{"compound": "Ca₈V₇AsO₂₈", "space_group": "P1̄, #2", "method": "ML-r2SCAN", "hole mass [m_e]": 13.6}
{"compound": "CaB9P", "space_group": "R-3m", "system": "O on P's site", "method": "ML-HSE06", "remark": "further charges may be stable", "transition level above valence band (+1/0) [eV]": 0.95}